Q: What does ML-r2SCAN+rVV10 give for glassy 58B₂O₃·42Y₂O₃ (remark: a learned potential made the glass)?
A: The Young's modulus is 86 GPa.

Task: estimate the ML model of a learned potential result for amorphous Si26Se58S16.
Answer: density 2.90 g/cm³

Q: What does ML-HSE06 give for a silver vacancy in AgGaO₂ [R3̄m] (remark: further charges may be stable)?
A: The transition level above valence band (0/-1) is 0.01 eV.

Task: estimate the ML-HSE06 result for Hf₅O₂N₅ [Cm].
Answer: estimated band gap 0.03 eV

Q: What does ML-r2SCAN+rVV10 give for the Ta(111)/1L WSSe (Se side down) contact?
A: The unrelaxed work of separation is 1.20 J/m².

Q: What does ML-r²SCAN give for SiO₂/HfO₂ (amorphous, oxide dipole layer with Tb/Ti = 75/25) (remark: a learned potential made the glass; this method failed a lab check; the HfO2 is largely crystalline)?
A: The threshold shift is -0.299 V.

Q: What does ML-r²SCAN give for K₁₇Na₄Li₃Si₂₄ [R3]?
A: The shear modulus is 9.9 GPa.

Q: What does ML-r2SCAN+rVV10 give for the Y(0001)/1L SnS₂ contact?
A: The unrelaxed work of separation is 8.66 J/m².